- rhombohedral Ba₂NF(101̄4)/orthorhombic Ag₂SiO₃(011): ML-r2SCAN+rVV10 with HSE06 band edges conduction offset (film less substrate) 1.0 eV